Estimates, from a fitted model

# ML-estimated modulus of compression [GPa]; ML-estimated mean atomic volume [Å³]
Zr(TeO4)2, 128 12.31
CeC, 88 18.91
Ru2MgO5, 171 10.91
BiMnS3, 44.0 22.2
BeSe5Zn4, 71 21.4
Al3TmB, 102 16.31
Pd3Ti2Br8Cl6, 12.6 28.2
PrNi4S, 130 14.52
ordered Ta0.5Nb0.5AlO4, 189 11.47
Ti3Ge0.9Si0.1C2, 185 12.23
Bi2Ce2O7, 133 14.83